ML estimates (not calculations).

Calculations on largely disordered Al3Ru on amorphous ZrO2 with ML-r2SCAN (remark: a learned potential made the glass) yield a work per unit area to separate the interface without relaxation of 2.60 J/m^2.

With ML-r2SCAN, we obtain for Tc3Ti on amorphous Al2O3 (remark: a learned potential made the glass) a work per unit area to separate the interface without relaxation of 2.60 J/m^2.

Calculations on a Cd electrode on amorphous Al2O3, with 7 interfacial O atoms per nm² with ML-r2SCAN (remark: a learned potential made the glass) yield a work per unit area to separate the interface without relaxation of 2.86 J/m^2.

Calculations on a Nb3Tl electrode on amorphous HfSiO4 with ML-r2SCAN (remark: a learned potential made the glass) yield a work per unit area to separate the interface without relaxation of 0.74 J/m^2.

Calculations on a VW electrode on amorphous Al2O3, with 4.5 interfacial O atoms per nm² with ML-r2SCAN (remark: a learned potential made the glass) yield a work per unit area to separate the interface without relaxation of 2.31 J/m^2.

Calculations on a BaGa electrode on amorphous HfO2, with 2 interfacial O atoms per nm² with ML-r2SCAN (remark: a learned potential made the glass) yield a work per unit area to separate the interface without relaxation of 2.44 J/m^2.

Calculations on a crystalline ZrW electrode on amorphous HfO2, with 7 interfacial O atoms per nm² with ML-r2SCAN (remark: a learned potential made the glass) yield a work per unit area to separate the interface without relaxation of 3.26 J/m^2.

With ML-r2SCAN, we obtain for a LuV electrode on amorphous ZrO2 (remark: a learned potential made the glass) a work per unit area to separate the interface without relaxation of 4.34 J/m^2.

Calculations on a crystalline AuHf electrode on amorphous ZrO2 with ML-r2SCAN (remark: a learned potential made the glass) yield a work per unit area to separate the interface without relaxation of 3.94 J/m^2.

With ML-r2SCAN, we obtain for AlSi3 on amorphous HfSiO4 (remark: a learned potential made the glass) a work per unit area to separate the interface without relaxation of 1.55 J/m^2.

Calculations on a Cd3Pt electrode on amorphous SiO2 with ML-r2SCAN (remark: a learned potential made the glass) yield a work per unit area to separate the interface without relaxation of 0.22 J/m^2.

With ML-r2SCAN, we obtain for a HfLu electrode on amorphous Al2O3 (remark: a learned potential made the glass) a work per unit area to separate the interface without relaxation of 4.00 J/m^2.